{"formula": "Sr4Al6O12(SeO4)", "sg": "I-43m", "xc": "ML-r²SCAN", "estimated band-gap energy [eV]": 4.22}
{"formula": "InGaAsPSe2S6", "sg": "I4mm", "xc": "ML-r²SCANh", "estimated band-gap energy [eV]": 2.38}